Learned estimates of DFT results for real and hypothetical materials (not simulated directly):

Calculations on B incorporated on the Rh sublattice in RhNaCs₂H₆ [P3̄m1, No. 164] with ML-r2SCAN with HSE06 band edges (remark: further charges may be stable) yield a (0/-) acceptor level above the valence band of 3.0 eV.